Neural-network predictions for materials that may not exist:

hexagonal TaS₂ (0001) on orthorhombic GeAsSe (001) was studied in ML-r²SCAN+rVV10 (remark: this method failed a lab check), where its W_sep equals 0.26 J m-2.
Within ML-r²SCAN+rVV10, cubic ZnS (110) on tetragonal Rb₂CaH₄ (001) (remark: this method failed a lab check) is found to have a W_sep of 0.42 J m-2.
Within ML-r²SCAN+rVV10, cubic GaN (110) on cubic ZnAl₂O₄ (110) (remark: this method failed a lab check) is found to have a W_sep of 2.31 J m-2.
hexagonal YSi₂ (101̄1) on orthorhombic SrBi₂Ta₂O₉ (110) was studied in ML-r²SCAN+rVV10 (remark: this method failed a lab check), where its W_sep equals 1.27 J m-2.
cubic NdS (100) on tetragonal FeF₂ (001) was studied in ML-r²SCAN+rVV10 (remark: this method failed a lab check), where its W_sep equals 1.38 J m-2.
C2/m TiO(201) on P-3m1 SrMg2Sb2(0001) was studied in ML-r²SCAN+rVV10 (remark: this method failed a lab check), where its W_sep equals 1.29 J m-2.
Within ML-r²SCAN+rVV10, cubic LaAlO₃ (110) on tetragonal Ba₄Sb₂O (101) (remark: this method failed a lab check) is found to have a W_sep of 0.82 J m-2.
tetragonal Nb₄O₅ (100) on tetragonal CuGaSe₂ (101) was studied in ML-r²SCAN+rVV10 (remark: this method failed a lab check), where its W_sep equals 1.98 J m-2.
cubic NdSe (100) on W (110) [Im3̄m] was studied in ML-r²SCAN+rVV10 (remark: this method failed a lab check), where its W_sep equals 2.11 J m-2.
hexagonal Ru (0001) on cubic ZnS (110) was studied in ML-r²SCAN+rVV10 (remark: this method failed a lab check), where its W_sep equals 1.92 J m-2.
Within ML-r²SCAN+rVV10, orthorhombic ZrSi (010) on rhombohedral NdAlO₃ (101̄1) (remark: this method failed a lab check) is found to have a W_sep of 1.26 J m-2.
Within ML-r²SCAN+rVV10, P-31m CdAs2O6(10-12) on Pnma GdGaO3(100) (remark: this method failed a lab check) is found to have a W_sep of 1.71 J m-2.
orthorhombic YF₃ (010) on orthorhombic MgSiN₂ (100) was studied in ML-r²SCAN+rVV10 (remark: this method failed a lab check), where its W_sep equals 1.33 J m-2.
Within ML-r²SCAN+rVV10, cubic LaCd (110) on AlGaSb₂ (100) [P4̄m2] [zincblende (110)] (remark: this method failed a lab check) is found to have a W_sep of 1.65 J m-2.
hexagonal Zr (0001) on tetragonal CuGaS₂ (101) was studied in ML-r²SCAN+rVV10 (remark: this method failed a lab check), where its W_sep equals 2.79 J m-2.
Within ML-r²SCAN+rVV10, tetragonal Ir₃Si (001) on cubic TbN (100) (remark: this method failed a lab check) is found to have a W_sep of 2.62 J m-2.
Within ML-r²SCAN+rVV10, hexagonal Nb₂GaC (0001) on hexagonal Nb₃Te₄ (101̄0) (remark: this method failed a lab check) is found to have a W_sep of 2.45 J m-2.
cubic NiAl (110) on hexagonal TaB₂ (0001) was studied in ML-r²SCAN+rVV10 (remark: this method failed a lab check), where its W_sep equals 4.37 J m-2.
Pm-3m LaSn3(100) on Fm-3m Au(100) was studied in ML-r²SCAN+rVV10 (remark: this method failed a lab check), where its W_sep equals 2.26 J m-2.
Within ML-r²SCAN+rVV10, hexagonal Nb₂GaC (0001) on orthorhombic Zn₂SnO₄ (101) [spinel (111)] (remark: this method failed a lab check) is found to have a W_sep of 2.79 J m-2.
Within ML-r²SCAN+rVV10, Fm-3m Rb2S(110) on P-4m2 InGaAs2(100) [zincblende (110)] (remark: this method failed a lab check) is found to have a W_sep of 0.73 J m-2.
orthorhombic Fe₃Al₂Si₄ (001) on rhombohedral MoS₂ (0001) was studied in ML-r²SCAN+rVV10 (remark: this method failed a lab check), where its W_sep equals 1.34 J m-2.
Within ML-r²SCAN+rVV10, cubic MgAg (111) on orthorhombic YFeO₃ (110) (remark: this method failed a lab check) is found to have a W_sep of 1.86 J m-2.
I41/amd Mo2N(001) on Cc Cu2SiS3(010) was studied in ML-r²SCAN+rVV10 (remark: this method failed a lab check), where its W_sep equals 1.97 J m-2.